Estimated by a model fitted to DFT

ML-estimated r2SCAN+rVV10 predicts that cubic ZnGa₂O₄(111) on a tetragonal Ba₂CaWO₆(101) substrate has a work of separation of 2.95 J/m².

ML-estimated r2SCAN+rVV10 predicts that Pca21 PtGeSe(010) on Fdd2 Ba3P4(110) has a work of separation of 0.95 J/m².